# ML estimates for possibly hypothetical materials

We ran ML-r²SCAN with HSE06 band edges on a H interstitial (H_i) in ZnCu2GeSe4 (I-42m) (remark: further charges may be stable) and found that its charge-state transition level (0/1+) referenced to the VBM is 0.76 eV.
We ran ML-r²SCAN with HSE06 band edges on a Cr substitutional on Cu (Cr_Cu) in InCuO2 (P63/mmc) (remark: further charges may be stable) and found that its charge-state transition level (0/1+) referenced to the VBM is 1.15 eV.
When a F substitutional on S (F_S) in Li3SiS (R-3m) is calculated with ML-DD-RSH-CAM (remark: further charges may be stable), the charge-state transition level (0/1+) referenced to the VBM is 1.63 eV.
We ran ML-r²SCAN with HSE06 band edges on a Ge vacancy (V_Ge) in In2NiGeO6 (P1) (remark: further charges may be stable) and found that its charge-state transition level (0/1+) referenced to the VBM is 1.03 eV.
We ran ML-r²SCAN with HSE06 band edges on a Zn substitutional on Cu (Zn_Cu) in Cu3PSe4 (I-42m) (remark: further charges may be stable) and found that its charge-state transition level (0/1+) referenced to the VBM is 0.92 eV.
When a S vacancy (V_S) in SnAsS4 (I-4) is calculated with ML-r²SCAN+rVV10 with HSE06 band edges (remark: further charges may be stable), the charge-state transition level (0/1+) referenced to the VBM is 0.41 eV.
When a Se substitutional on Te (Se_Te) in WCu2Te4 (P-42c) is calculated with ML-r²SCAN with HSE06 band edges (remark: further charges may be stable), the charge-state transition level (0/1+) referenced to the VBM is 0.01 eV.
We ran ML-r²SCAN+rVV10 with HSE06 band edges on Te on the Cs site (Te_Cs) in Tl2YCsB2Te12 (P4/nbm) (remark: further charges may be stable) and found that its charge-state transition level (0/1+) referenced to the VBM is 0.27 eV.